Estimated by a model fitted to DFT

Within ML-predicted r²SCAN+rVV10, F-43m TaRuSb(110) on P21/c Sr2B2O5(001) is found to have a separation work of 1.3 J/m^2.

Within ML-predicted r²SCAN+rVV10, rock-salt NbN(100)/CaHCl(001) (remark: this method failed a lab check: work of separation) is found to have a separation work of 0.5 J/m^2.

Within ML-predicted r²SCAN+rVV10, rhombohedral LaAlO<sub>3</sub>(0001)/MgO<sub>2</sub>H<sub>2</sub>(0001) is found to have a separation work of 0.9 J/m^2.

Within ML-predicted r²SCAN+rVV10, TaNi<sub>3</sub>(100)/LaNi<sub>2</sub>(111) is found to have a separation work of 3.4 J/m^2.